| crystal | functional | remark | formation energy [eV/atom] |
|---|---|---|---|
| glassy silicon zinc indium oxide (Zn/(Si+Zn+In) = 0.37, In/(Si+Zn+In) = 0.13) | ML-r2SCAN+rVV10 | a learned potential made the glass | -2.39 |